Crystal	Space group	Method	V/N [Å3/atom]
Cs3Sc(OH)6	R-3c	ML-r²SCAN	15
As17H11Cl2N3O	P-1	ML-r2SCAN+rVV10	19
GeBiPSe	R3m	ML-r2SCAN+rVV10	25
Ba2SrZrO6	C2/m, No. 12	ML-r²SCAN	17
TiAsRuSn	F-43m, No. 216	ML-r²SCAN	18
Al5Pb3	Pmmn, No. 59	ML-r²SCAN	23
Ba3Al2Cu3Si3Pd5	R3m, No. 160	ML-r²SCAN	20
KRb(O2)Cl	Cm	ML-r2SCAN+rVV10	24